Values estimated by a neural network for possibly hypothetical materials (not calculations)

[ML-r2SCAN meta-GGA] dimanganese silicate (space group Fddd): E_coh = 5.63 eV per atom
[ML-r²SCAN+rVV10] C10H16N2O3S4 (space group C2/c): shear sound velocity = 2.03 km/s
[ML-r²SCAN+rVV10 and HSE06] C₁₆H₁₂P₂CoN₈ (space group P-1): lattice contribution to the static dielectric constant = 0.85
[ML-r²SCAN+rVV10] hexagonal MgB₂(10-11)/rhombohedral NaRhO₂(10-14) stack: shortest distance across the interface = 1.44 Å
[ML-r²SCAN+rVV10 shifted to the HSE06 gap] N₈H₁₀O₄ (space group P-1): Abbe number V_d = 23.8
[ML-HSE06 hybrid DFT] Fr3AuS (space group P63/mmc): electronic polarisability = 30.2 Å³ per formula unit
[ML-r2SCAN meta-GGA] CeCu₂Hf₁₀ (space group Pmm2): largest local spin moment inside an integration sphere = 0.58 Bohr magnetons
[ML-r2SCAN meta-GGA] CrMn2SiN (space group I4/mcm): longitudinal wave speed c_L = 6.39 km/s
[ML-r²SCAN shifted to the HSE06 gap] Cs₃Li₄AlB₆H₂₈ (space group P2₁/c): index of refraction n for 589 nm light = 1.62
[ML-r2SCAN meta-GGA] Ti₅MnAl₄Cu₆ (space group C2/m): Drude plasma energy (maximum over directions) = 2.72 eV
[ML-r2SCAN meta-GGA] SrMn₂Ga₉ (space group P6/mmm): position of the reflectivity dip = 543 nm
[ML-r2SCAN meta-GGA] Mg9GaPb2 (space group P4/mmm): estimated band gap in the presence of spin-orbit coupling = 0.00 eV